Estimated by a model fitted to DFT

We ran ML-estimated r²SCAN+rVV10 on cubic PtAl(110) on top of trigonal SiO<sub>2</sub>(10-11) (remark: this method failed a lab check: work of separation) and found that its ideal work of separation (W<sub>sep</sub>) is 2.32 J/m2.